Estimates, from a fitted model

Moreover, LiCr2PO8 (P-3m1) has an ML-estimated lattice constant a of 7.3 Å.
SmSi2Pd2 [I4/mmm] | ML-estimated unit-cell parameter a | 4.256 Å